## single-layer GeS in contact with Sn (101)
ML-r²SCAN+rVV10 with HSE06 band edges results
remark: this method failed a lab check
electron barrier: 1.0 eV

## single-layer WS₂ in contact with Cu (111)
ML-r²SCAN+rVV10 with HSE06 band edges results
remark: this method failed a lab check
electron barrier: 0.6 eV